However they are worded, all statements below give machine-learned estimates of the named method's results, not calculations or measurements. Some random noise has been added.

If estimated HSE06 is used for a pair of adjacent defects in wurtzite BeO comprising F at a site normally held by O and Br substituting for O (remark: all defects neutral), the resulting pair binding energy is 0.2 eV.
For the binding energy (cost of moving the two defects far apart, all species neutral) of the nearest-neighbour configuration of H on the Se sublattice and Y occupying one Zn site in ZnSe, estimated HSE06 yields 1.5 eV.
This section concerns the product of Fe at an interstitial site falling into a vacancy on the W sublattice in bulk 2H-WS2, whose binding energy (energy released when two neutral defects form a neutral pair) in estimated HSE06 is 3.79 eV.
The table lists the estimated HSE06 binding energy (neutral pair relative to its separate neutral parts, positive if bound) for the 1NN complex of S occupying one O site with a single vanadium atom replacing Ti in anatase TiO2 as about 0.5 eV.
Estimated HSE06 | Zr substituting for Zn next to the Re_Zn substitutional defect in ZnS (F-43m) (remark: all defects neutral) | pairwise binding energy | 1.77 eV
Turning to Si on the O sublattice and an interstitial Pt atom in adjacent positions in the Y2O3 lattice, the estimated HSE06 neutral complex binding energy amounts to 4.7 eV.
With the estimated HSE06 functional, the pair binding strength (energy by which the neutral pair lies below its separate neutral constituents) for the Li_i defect paired with interstitial Ag at nearest-neighbour distance in zinc-blende AlAs works out to about 0.65 eV.
The value we adopt for the estimated HSE06 binding energy (cost of moving the two defects far apart, all species neutral) of one N atom in an interstitial position as a nearest neighbour of a single W atom replacing B in bulk hexagonal BN is about 2.5 eV.
The estimated HSE06 value of the binding energy for a defect pair in Y2O3 (Ia-3) with the Mo_i defect next to the Ta-on-Y substitution (remark: all defects neutral) is about 0.98 eV.
For the nearest-neighbour configuration of Ti on the Sn sublattice and an interstitial Co atom in SnO (P4/nmm), the neutral-pair binding energy at the estimated HSE06 level of theory is 0.7 eV.
Our estimated HSE06 estimate of the pair dissociation energy (energy needed to split the neutral pair into isolated neutral defects) for the first-neighbour pair formed by one Mo atom in an interstitial position and Na occupying one Sn site in litharge-type SnO is 0.57 eV.
When C at a site normally held by B and Ti occupying one B site side by side in BAs (F-43m) is treated with estimated HSE06, the complex binding energy (sum of the two neutral formation energies minus that of the neutral pair) is 1.4 eV.
Using estimated HSE06, we find that the binding energy (cost of moving the two defects far apart, all species neutral) for a pair of adjacent defects in Y2O3 comprising a vacancy on the Y sublattice and Ag at a site normally held by Y is 0.1 eV.
The complex binding energy (sum of the two neutral formation energies minus that of the neutral pair) that estimated HSE06 assigns to the 1NN complex of a single Ti interstitial with Si occupying one S site in zinc-blende ZnS is 5.4 eV.
If you need the neutral-pair binding energy for a defect pair in Cu2O with interstitial O next to Bi on the O sublattice, estimated HSE06 gives 0.3 eV.
